Rough figures, taken from calculations and perturbed at random

| formula | symmetry | case | theory | remark | migration energy (Em) for three-dimensional transport [eV] |
|---|---|---|---|---|---|
| AlAs | F-43m | Ga migration by the interstitial mechanism, zinc-blende, charge +1 | approximate DFT-HSE06 | - | 1.38 |
| BN | F-43m | In migration by the interstitial mechanism, zinc-blende, charge +3 | approximate DFT-HSE06 | In r2SCAN a form with the displaced host atom further from the guest, or the host further rearranged, lies up to 0.3 eV below the lowest compact form | 5.05 |